* Bi1 S3 Sr1 in P$\bar{1}$: ML-r2SCAN + spin-orbit coupling energy separation of the spin-split conduction bands 0.0 meV